A fitted model's guesses for known or invented materials (not first-principles results)

At the ML-r2SCAN meta-GGA level, amorphous Si21.8Al18.6O35.8N23.8 (remark: a learned potential made the glass) shows a ΔE_form of -2.18 eV atom⁻¹.
At the ML-r2SCAN+D3 level, amorphous germanium-arsenic-tellurium-selenium (38 at.% Ge, 17 at.% As, 26 at.% Te and 19 at.% Se) (remark: a learned potential made the glass) shows a ΔE_form of 0.02 eV atom⁻¹.
At the ML-r2SCAN+D3 level, amorphous germanium-silicon-tellurium (34 at.% Ge, 14 at.% Si and 52 at.% Te) (remark: a learned potential made the glass) shows a ΔE_form of 0.07 eV atom⁻¹.
At the ML-r2SCAN meta-GGA level, amorphous Al23.5Si11.6La3.5O57.2N4.3 (remark: a learned potential made the glass) shows a ΔE_form of -2.97 eV atom⁻¹.
At the ML-r2SCAN meta-GGA level, amorphous Te24.4Sc13.7O47N14.9 (remark: a learned potential made the glass) shows a ΔE_form of -1.75 eV atom⁻¹.
At the ML-r2SCAN meta-GGA level, amorphous Si81Al19 oxide (remark: a learned potential made the glass) shows a ΔE_form of -2.93 eV atom⁻¹.
According to ML-r2SCAN meta-GGA, amorphous Si30.4La6.5Sr1.5O40.6N20.9 (remark: a learned potential made the glass) has a ΔE_form of -2.38 eV atom⁻¹.
According to ML-r2SCAN+D3, amorphous gallium-silicon-antimony-selenium (16 at.% Ga, 17 at.% Si, 7 at.% Sb and 60 at.% Se) (remark: a learned potential made the glass) has a ΔE_form of -0.42 eV atom⁻¹.
According to ML-r2SCAN meta-GGA, amorphous La13.6Sc12.9Y7.4Si5.1O61 (remark: a learned potential made the glass) has a ΔE_form of -3.47 eV atom⁻¹.
At the ML-r2SCAN meta-GGA level, amorphous La17.5Si7.7Ta7.4Ti2.5O65 (remark: a learned potential made the glass) shows a ΔE_form of -3.37 eV atom⁻¹.
At the ML-r2SCAN meta-GGA level, amorphous Si32Ti3Al2.6O39.3N23.1 (remark: a learned potential made the glass) shows a ΔE_form of -2.16 eV atom⁻¹.
According to ML-r2SCAN+D3, amorphous germanium-silicon-arsenic-selenium (10 at.% Ge, 9 at.% Si, 22 at.% As and 59 at.% Se) (remark: a learned potential made the glass) has a ΔE_form of -0.16 eV atom⁻¹.
According to ML-r2SCAN meta-GGA, amorphous La60Sb32Sr8 oxide (remark: a learned potential made the glass) has a ΔE_form of -2.96 eV atom⁻¹.
At the ML-r2SCAN meta-GGA level, amorphous Y18.4Si12.7Al6.4O62.5 (remark: a learned potential made the glass) shows a ΔE_form of -3.41 eV atom⁻¹.
According to ML-r2SCAN meta-GGA, amorphous Sr45Si37Ta18 oxide (remark: a learned potential made the glass) has a ΔE_form of -3.15 eV atom⁻¹.
According to ML-r2SCAN meta-GGA, amorphous Al27La7.8Si4.3O60.9 (remark: a learned potential made the glass) has a ΔE_form of -3.25 eV atom⁻¹.